Properties predicted by machine learning for real and hypothetical materials

According to ML-r²SCAN+U, CaIr2F9 (P321) (at 300 K) has a κ$_L$ along c of 1.9 W/(m K). According to ML-r²SCAN+U, Fe$_3$As$_2$MoO$_9$ (P-3m1) (at T = 300 K) has a κ$_L$ along c of 2.9 W/(m K).